Estimated by a model fitted to DFT

Formula	Space group	Case	Method	Result
monoclinic HfO2	-	molybdenum on the hafnium site paired with niobium on the hafnium site	ML-estimated HSE06	binding energy of the complex formed via Mo_Hf(+2) + Nb_Hf(+1) → Mo_Hf–Nb_Hf(+3) -0.29 eV
bixbyite In2O3	-	nearest-neighbour configuration of W on the In sublattice and interstitial Fe	estimated HSE06	Fermi-level-dependent binding energy at the host's own trapped hole's level -2.6 eV
B1 MgO	-	As_O substitution paired with C replacing a Mg atom	ML-predicted HSE06	energy released by the reaction As_O(-1) + C_Mg(+2) → As_O–C_Mg(+1) 3.92 eV
silicon	-	interstitial Li and Li occupying one Si site on neighbouring sites	ML-HSE06	binding energy (positive if they attract) (between neutral defects) 1.77 eV
wurtzite BeO	P63mc	1NN complex of Hf at a site normally held by Be with Fe substituting for Be	ML-HSE06	neutral binding energy 1.65 eV
zinc-blende GaAs	F-43m	Be on Ga's site next to Fe on Ga's site	ML-predicted HSE06	charge-conserving binding energy for Be_Ga(-1) + Fe_Ga(0) → Be_Ga–Fe_Ga(-1) 0 eV
diamond	-	Sr on C's site next to Zn on C's site	estimated HSE06	binding energy with the Fermi level at the valence band's top 5.66 eV
quartz (SiO2)	P3221	As in place of one Si atom paired with Cd at a Si site	ML-predicted HSE06	binding energy, neutral complex from neutral partners 4.3 eV
4H-SiC	P63mc	nearest-neighbor pair of antimony in place of one silicon atom and substitutional carbon on the silicon sublattice	surrogate HSE06	binding energy when E_F lies at the valence band's top 0.17 eV
monoclinic ZrO2	-	nearest-neighbour configuration of a vacant Zr site and substitutional Se on the O site	estimated HSE06	energy gain upon Se_O(+2) + v_Zr(0) → Se_O–v_Zr(+2) 4.94 eV
α-Al2O3	-	Ta on the Al site paired with interstitial Na	ML-predicted HSE06	binding energy (attraction positive) for Ta_Al(+2) + Na_i(+1) → Ta_Al–Na_i(+3) -0.72 eV
cubic GaSb	-	Sn on Ga's site next to interstitial Fe	ML-HSE06	pair binding energy for a Fermi level at mid-gap 0.04 eV
monoclinic Ga2O3	-	nearest-neighbour pair of the Na_i defect and As at a site normally held by O	estimated HSE06	pair binding energy for a Fermi level at mid-gap -0.09 eV
wurtzite AlN	P63mc	C on the Al site next to a S atom occupying a N site	ML-predicted HSE06	binding energy, neutral complex from neutral partners 3.6 eV
hexagonal BN	-	Li_B-C_i complex	estimated HSE06	stabilization energy of the pair in Li_B(+1) + C_i(+1) → Li_B–C_i(+2) 3.58 eV
wurtzite GaN	P63mc	interstitial Cu atom paired with a vacant Ga site at nearest-neighbour distance	ML-estimated HSE06	binding energy (positive if they attract) (Fermi level at the conduction band's bottom) 3.9 eV
hafnon, HfSiO4	-	nearest-neighbour pair of substitutional N on the O site and the Cu-on-Hf substitution	ML-predicted HSE06	pair binding energy at total charge +1 3.75 eV
β-Si3N4	-	C on N's site next to Sc on Si's site	ML-estimated HSE06	pair binding energy for a Fermi level at mid-gap -1.13 eV
InGaZnO4	P2/m	Fe on In's site next to Mg on Ga's site, an ordered alloy	ML-HSE06	stabilization energy of the pair in Fe_In(0) + Mg_Ga(0) → Fe_In–Mg_Ga(0) 0.4 eV
Ge-I	-	Al_Ge substitution next to substitutional In on the Ge sublattice	ML-predicted HSE06	charge-neutral pair binding energy -0.12 eV
bulk 2H-MoS2	-	one Si atom in place of a host Mo atom in the first coordination shell of an interstitial N atom	ML-predicted HSE06	fixed-charge binding energy (q = -1) 1.72 eV
B4 ZnO	-	nearest-neighbor pair of a Cl_i interstitial and Si replacing a Zn atom	ML-HSE06	binding energy (positive if they attract) (between neutral defects) -1.17 eV
rutile SnO2	-	1NN complex of N occupying one O site with one Re atom in place of a host Sn atom	surrogate HSE06	binding energy (positive if they attract) (N_O(0) + Re_Sn(+1) → N_O–Re_Sn(+1)) 1.38 eV
HfZrO4	Pc	Ge_Zr-W_Hf complex, an ordered alloy	surrogate HSE06	charge-conserving binding energy for Ge_Zr(0) + W_Hf(+1) → Ge_Zr–W_Hf(+1) 0.28 eV
CuAu-type InGaAs2	-	Zn_Ga-Mn_i pair, an ordered alloy	ML-predicted HSE06	stabilization energy of the pair in Zn_Ga(-1) + Mn_i(+1) → Zn_Ga–Mn_i(0) 0.56 eV
bulk 2H-WS2	-	one Ta atom in place of a host W atom with a single Mo atom replacing W as its nearest neighbour	surrogate HSE06	binding energy (positive if they attract) (Fermi level at the valence band's top) -0.16 eV
tetragonal SrTiO3	-	Fe at a site normally held by Ti paired with substitutional Mg on the Sr site at nearest-neighbour distance	ML-HSE06	E_B (neutral) 0.02 eV